Sr2Te3S8 (space group C2/m)
functional: ML-r²SCAN+rVV10
elastic modulus c11: 44 GPa